Machine-learning estimates, not calculations

Compound, Theory, Remark, Separation work [J/m^2]
tetragonal ZrO2 (001) covered by CaZrO3 (010), ML-r²SCAN+rVV10, -, 1.81
LiTl (111) covered by Pd2Si (11-21), ML-r²SCAN+rVV10, -, 1.77
Fd-3m LaNi2(100) on Fd-3m Si(100), ML-r²SCAN+rVV10, this method failed a lab check: work of separation, 3.08
AlNbO4 (20-1) covered by Mn3Ga (001), ML-r²SCAN+rVV10, this method failed a lab check: work of separation, 0.93